{"formula": "Cu2SnSe2Te", "sg": "Cmc21", "xc": "ML-r2SCAN", "remark": "without LO-TO splitting", "highest Γ-point phonon frequency [1/cm]": 223}
{"formula": "Hg2Ga2SeS4", "sg": "P-3m1, #164", "xc": "ML-r2SCAN+rVV10", "remark": "without LO-TO splitting", "highest Γ-point phonon frequency [1/cm]": 390}